Predictions of a model fitted to DFT for known or invented materials (not calculations).

## AlAs0.75P0.25/In0.3125Al0.6875As0.75Sb0.25 on InAs(110)
ML-HSE06 + spin-orbit coupling results
remark: this method failed a lab check
conduction band offset of In$_{0.3125}$Al$_{0.6875}$As$_{0.75}$Sb$_{0.25}$ with respect to AlAs$_{0.75}$P$_{0.25}$: 0.18 eV

## V3SeI3Br4 (space group P1)
ML-r2SCAN+rVV10 results
effective mass of a hole (m*$_{h}$): 3.8 m₀

## Ba3 Ge3 O11 Si1 (space group P2$_{1}$/c, no. 14), barium vacancy migration, ion charge: 2, path: the easiest
ML-r2SCAN on a learned potential's paths results
activation barrier for hopping: 1.18 eV

## Sr3CaSi4O12 (space group P2/c)
ML-r2SCAN0 results
remark: without LO-TO splitting
highest optical phonon frequency at Γ: 1150 1/cm

## a-Ga$_{0.7}$Al$_{0.3}$O$_{0.91}$N$_{0.39}$/gallium nitride
ML-r2SCAN with hybrid band edges results
remark: a learned potential made the glass; this method failed a lab check
electron barrier height: 0.60 eV

## platinum(001)/yttrium orthoaluminate (001)
ML-r2SCAN+rVV10 with HSE06 band edges results
electron Schottky barrier: 4.24 eV

## O8 Pr2 Se2 Ta3 (space group Pnnm, no. 58)
ML-r²SCAN results
effective mass of a hole (m*$_{h}$): 12.7 m₀

## amorphous Ta71Ti23Ge6 oxide
ML-r²SCAN results
remark: a learned potential made the glass
ε$_{s}$: 19.7

## Ag1 Mg3 Pd8 (space group P3m1, no. 156)
ML-r²SCAN results
bulk modulus B$_{0}$: 132 GPa

## S6 Si2 Sn2 (space group Pc, no. 7), interchange of one Si atom and one S atom, charge: 0
ML-r²SCAN results
formation energy of a pair of neighbouring anti-site defects: 4.27 eV

## Zn3(PO4)2 (space group P222), at 300 K
ML-r²SCAN results
κ$_{L}$ (isotopically pure): 2.29 W/m-K

## Mn2 O5 Si1 (021) (space group C2/c, no. 15)
ML-r²SCAN results
valence band maximum below the vacuum level: 6.42 eV

## Cu1 Sc3 Se7 Sn1 (space group P4/nmm, no. 129)
ML-r²SCAN results
bulk modulus B$_{0}$: 58 GPa

## ScNi/silicon(110)
ML-r²SCAN results
interface energy per unit area: -0.59 J/m²

## Mg1 O2 Zn1 (space group I$\bar{4}$2d, no. 122), evaluated at temperature T = 300 K
ML-r²SCAN results
κ$_{L}$ (isotopically pure): 32.1 W/m-K

## Ge1 O16 Sn7 (space group Immm, no. 71), Mg$_{\mathrm{i}}$ center
ML-DD-RSH-CAM results
remark: further charges may be stable
(+/0) defect level above the top of the valence band: 4.03 eV